Surrogate-model predictions

fluorite CaF2, oxygen atom occupying a fluorine site beside carbon on the fluorine site; ML-predicted HSE06 (remark: shallow levels aren't counted); +2/+1 level relative to the VBM 4.93 eV